A fitted model's guesses for materials that may not exist (not simulated directly).

Crystal  Space group  System  Method  Result
trigonal As1 In1 S1 Si1  P3m1  at 300 K  ML-r2SCAN+rVV10  isotopically pure κph 20 W m⁻¹ K⁻¹
TlTaSe3  Pnma  temperature: 300  ML-r2SCAN+rVV10  isotopically pure average lattice thermal conductivity at 300 K (r2SCAN, BTE) 0.8 W m⁻¹ K⁻¹
tetragonal As2 Ba2 Ca2 O1  I4/mmm  at 300 K  ML-r2SCAN  isotopically pure κph 3.1 W m⁻¹ K⁻¹
GeCoP4O12  C2/c  at 300 K  ML-r2SCAN+U  isotopically pure κph 1.1 W m⁻¹ K⁻¹